C15H13Cl3LuAs3O (P-1)
functional: ML-r2SCAN+rVV10
estimated min. direct gap: 3.0 eV

CsKGdErO$_{4}$ (#15)
functional: ML-r2SCAN shifted to the HSE06 gap
ideal PCE at 0.5 μm absorber thickness (direct transitions only): 0 %

Si0.75Ge0.25/Si0.3125Ge0.6875 on Ge(001)
functional: ML-HSE06 + SOC
estimated E$_{g}$(Si$_{0.75}$Ge$_{0.25}$): 0.54 eV

ZnLaGa$_{3}$Se$_{7}$ (#15)
functional: ML-DFT-r2SCAN
refractive index: 2.7